Compound & Symmetry & System & Theory & Remark & Result \\
\hline
bismuth scandium sulfide (BiSc$_{3}$S$_{6}$) & Pnma, orthorhombic & - & ML-r²SCAN & - & predicted E$_{gap}$ 1.94 eV \\
amorphous Se-Si-Te (13 at.% Si and 10 at.% Te, balance Se) & - & - & ML-r2SCAN+D3 & a learned potential made the glass & energy of formation (E$_{form}$) -0.10 eV/atom \\
Mn$_{5}$Zn$_{6}$Fe$_{7}$As$_{6}$O$_{36}$ & P$\bar{1}$, triclinic & - & ML-r2SCAN+U & - & average electron effective mass 0.81 m0 \\
K$_{8}$Nb$_{2}$S$_{5}$Br$_{2}$O$_{3}$ & Imm2, orthorhombic & - & ML-r²SCAN & - & bulk modulus K 20.8 GPa \\
MnK$_3$H$_5$ & I4/mcm & - & ML-r²SCAN & - & average electron effective mass 3.7 m0 \\
amorphous Al66B34 oxynitride with 10% N & - & - & ML-r2SCAN+rVV10 & a learned potential made the glass & Young's modulus 129 GPa \\
cesium lead bromide (CsPbBr$_{3}$) & Pnma, orthorhombic & - & ML-HSE06 & - & optical permittivity ε$_{opt}$ 3.93 \\
junction between Al$_{0.125}$Ga$_{0.875}$As$_{0.8125}$P$_{0.1875}$ and AlAs (substrate: In$_{0.235}$Ga$_{0.765}$As(001)) & - & - & ML-HSE06 + SOC & this method failed a lab check & conduction band offset E$_{c}$(AlAs) − E$_{c}$(Al$_{0.125}$Ga$_{0.875}$As$_{0.8125}$P$_{0.1875}$) 0.04 eV \\
SiC$_{6}$N$_{3}$ClO$_{10}$F$_{4}$ & Fmm2, orthorhombic & - & ML-r2SCAN+rVV10 & - & average electron effective mass 11.3 m0 \\
amorphous SiO2/HfO2 with an oxide layer of 50% Ra and 50% Ti & - & - & ML-r²SCAN & a learned potential made the glass; this method failed a lab check; the HfO2 is largely crystalline & threshold voltage shift -0.714 V \\
scandium copper silicide (Sc$_{2}$CuSi) & Amm2, orthorhombic & (011) surface & ML-RPBE & - & RPBE adsorption energy of Cl -2.58 eV \\
Hf$_{4}$Sc$_{9}$Cd$_{2}$C$_{3}$O$_{7}$(010) slab & Pccm, orthorhombic & - & ML-r²SCAN & - & work function Φ 3.07 eV \\
Sb$_{5}$Te$_{2}$ & I$\bar{4}$2m, tetragonal & - & ML-r²SCAN & - & bulk modulus K 34.6 GPa \\
Cu$_{2}$Zn$_{8}$Al intermetallic & C2/m, monoclinic & - & ML-r²SCAN & - & E$_{f}$ -0.01 eV/atom \\
amorphous silicon boron aluminum magnesium oxide (Si$_{0.36}$B$_{0.23}$Al$_{0.22}$Mg$_{0.19}$O$_{1.585}$) & - & - & ML-r2SCAN+rVV10 & a learned potential made the glass & Young's modulus 75 GPa \\
SrBa3(P2O7)2 & P1 & - & ML-r2SCAN+U & - & hole effective mass m$_{h}$* 15.3 m0 \\
beta-Co & - & dilute Sc impurity & ML-r²SCAN & - & E$_{sol}$ relative to the pure solute element 0.09 eV \\
bilayer AlSe & - & - & ML-r2SCAN+rVV10 & this method failed a lab check & separation energy per unit area 0.224 J m⁻² \\
rhombohedral Bi(0001)/Ruddlesden-Popper Ca$_{3}$Ti$_{2}$O$_{7}$(100) interface & - & - & ML-r2SCAN+rVV10 & this method failed a lab check & work of separation per unit area 0.33 J m⁻² \\
TiPt3 on diamond(111) & - & - & ML-r²SCAN & - & γ$_{int}$ 3.69 J m⁻² \\
Cu$_{3}$GeTe$_{2}$S$_{2}$ & Pmn2$_{1}$, orthorhombic & neutral missing copper atom, Cu-rich & ML-r²SCAN & - & formation enthalpy 0.64 eV \\
amorphous SiO$_{2}$/HfO$_{2}$ gate stack with 75% P–25% W oxide dipole layer & - & - & ML-r²SCAN & a learned potential made the glass; this method failed a lab check; the HfO2 is largely crystalline & threshold voltage shift -0.462 V \\
thallium tin telluride (Tl$_{3}$SnTe$_{3}$) & P$\bar{1}$, triclinic & - & ML-r2SCAN+rVV10 & - & predicted E$_{gap}$ 0.69 eV \\
eulytite-type Bi$_{4}$Ge$_{3}$O$_{12}$(100)/monoclinic Al$_{2}$O$_{3}$(100) interface & - & - & ML-r2SCAN+rVV10 & this method failed a lab check & work of separation per unit area 0.66 J m⁻² \\